Estimated by a model fitted to DFT

With ML-predicted r²SCAN+rVV10, we obtain for Fd-3m NdPt2(110) on Pm-3m ScPt(110) a work of separation of 2.92 J/m².
Calculations on Im-3m W(110) on Fm-3m LuS(100) with ML-predicted r²SCAN+rVV10 yield a work of separation of 2.33 J/m².
With ML-predicted r²SCAN+rVV10, we obtain for Fd-3m Lu2Ti2O7(100) on Fm-3m K2SnCl6(100) a work of separation of 0.76 J/m².
Calculations on Fd-3m LuIr2(111) on I-42d ZnCN2(100) with ML-predicted r²SCAN+rVV10 (remark: this method failed a lab check: work of separation) yield a work of separation of 2.03 J/m².